# Estimates from a network trained on simulations for real and hypothetical materials

melt-quenched amorphous aluminum zirconium magnesium oxide (Zr/(Al+Zr+Mg) = 0.2, Mg/(Al+Zr+Mg) = 0.05) by ML-r2SCAN+rVV10 (remark: a learned potential made the glass) -> energy of formation from the elements -3.31 eV/atom
melt-quenched amorphous zirconium phosphorus gallium barium oxide (P/(Zr+P+Ga+Ba) = 0.22, Ga/(Zr+P+Ga+Ba) = 0.1, Ba/(Zr+P+Ga+Ba) = 0.05) by ML-r2SCAN+rVV10 (remark: a learned potential made the glass) -> energy of formation from the elements -3.25 eV/atom
melt-quenched amorphous silicon zirconium magnesium oxide (Si$_{0.77}$Zr$_{0.18}$Mg$_{0.05}$O$_{1.95}$) by ML-r2SCAN+rVV10 (remark: a learned potential made the glass) -> energy of formation from the elements -3.07 eV/atom
melt-quenched amorphous Se-Te-Ge-Sb (26 at.% Te, 19 at.% Ge and 11 at.% Sb, balance Se) by ML-r2SCAN+rVV10 (remark: a learned potential made the glass) -> energy of formation from the elements -0.10 eV/atom